Machine-learning estimates, not calculations

Within ML-r2SCAN+rVV10, cubic YP(100) on a hexagonal CuAlO₂(101̄0) substrate (remark: this method failed a lab check: work of separation) is found to have an interface separation energy of 0.69 J/m^2.

tetragonal Ta₂Ni(110) on a WC-type MoP(101̄1) substrate was studied in ML-r2SCAN+rVV10, where its interface separation energy equals 5.03 J/m^2.